Output of a DFT surrogate for possibly hypothetical materials (not calculations)

With ML-r²SCAN, we obtain for TaW3B4 in Pmm2 a predicted bandgap of 0.00 eV.

With ML-r²SCAN+U, we obtain for ordered Sr$_{0.5}$Ca$_{0.5}$O$_{2}$ in C2, no. 5 a predicted bandgap of 3.70 eV.

Calculations on the Ta-Fe-Co compound Ta$_{5}$Fe$_{4}$Co in P4/mmm, no. 123 with ML-r²SCAN yield a predicted bandgap of 0.00 eV.

With ML-r²SCAN, we obtain for Sr6AlGe2 in Immm a predicted bandgap of 0.00 eV.